## Ti2MoGa (P4/mmm), (001) surface
an ML model of the study of adsorption in HSE06+D4 (starting from r2SCAN's structures) results
ΔE_ads(CO) at the HSE06-D4 level: -3.52 eV

## Nb₆LaSe₄S₄ (P1), (1 1̄ 0)-oriented surface
ML-RPBE results
RPBE-calculated nitrogen adsorption energy ΔE_N*: -0.97 eV

## RhSbSe (Pbca), (0 0 1)-oriented surface
an ML model of the study of adsorption in HSE06 (starting from r2SCAN+rVV10's structures) results
E_ads(O) from HSE06: 1.82 eV

## NiY₂N₂ (I4/mmm), (0 0 1)-oriented surface
ML-RPBE results
RPBE-calculated hydrogen adsorption energy ΔE_H*: -0.11 eV

## V₂Ho₂O₇ pyrochlore, (1 1 1)-oriented surface
ML-r²SCAN results
fluorine adsorption energy calculated with the r²SCAN functional: -1.58 eV

## La10Se19 (P42/n), (001) surface
an ML model of the study of adsorption in HSE06+D4 (starting from r2SCAN+rVV10's structures) results
energy of adsorption of oxygen from D4-corrected HSE06: 1.13 eV

## LaY2Fe3Ir6 (P4mm), (113) surface
an ML model of the study of adsorption in HSE06+D4 (starting from r2SCAN's structures) results
ΔE_ads(COOH) at the HSE06-D4 level: -2.63 eV

## Ni₂Y (I4/mcm), (3 2 1)-oriented surface
ML-RPBE results
adsorption energy of CO calculated with the RPBE functional: -2.12 eV

## TiP (P63/mmc), (10-10) surface
ML-RPBE results
RPBE-calculated nitrogen adsorption energy ΔE_N*: -0.23 eV

## Ca₇BaB₁₆C₁₆ (Pm), (0 1 0)-oriented surface
ML-RPBE results
adsorption energy of N₂ calculated with the RPBE functional: -0.36 eV

## Sc6Al2GaSi3N6 (P-6m2), (0001) surface
ML-r²SCAN results
r2SCAN Ead(CO): -0.97 eV

## Gd4Si5 (I4/m), (121) surface
ML-r²SCAN results
oxygen adsorption energy calculated with the r²SCAN functional: -2.05 eV

## CrPd₅Mg (P4/mmm), (2 1 0)-oriented surface
ML-r²SCAN results
oxygen adsorption energy calculated with the r²SCAN functional: -0.32 eV

## RhRu₅V₄ (C2/m), (5 1 0)-oriented surface
an ML model of the study of adsorption in HSE06+D4 (starting from r2SCAN's structures) results
ΔE_ads(HCOO) at the HSE06-D4 level: -3.01 eV

## IrTc₃ (Pmmn), (1 0 0)-oriented surface
an ML model of the study of adsorption in HSE06+D4 (starting from r2SCAN's structures) results
energy of adsorption of hydrogen from D4-corrected HSE06: -1.00 eV

## Ru₉NiAl₂TiTh₃ (Cmmm), (1 0 0)-oriented surface
an ML model of the study of adsorption in HSE06+D4 (starting from r2SCAN's structures) results
energy of adsorption of chlorine from D4-corrected HSE06: -2.40 eV